{"formula": "amorphous Si54Y46 oxide", "xc": "ML-r²SCAN+rVV10", "remark": "a learned potential made the glass", "formation energy [eV/atom]": -3.40}